Surrogate-model predictions

cubic HfIr₃(100) deposited on trigonal SrSb₂O₆(101̄2) was studied in estimated r²SCAN+rVV10 (remark: this method failed a lab check: work of separation), where its ideal work of separation equals 3.1 J/m2. Within estimated r²SCAN+rVV10, MgTiO₃(0001) covered by Sr(001) (remark: this method failed a lab check: a work of adhesion's change between two substrates) is found to have an ideal work of separation of 1.41 J/m2.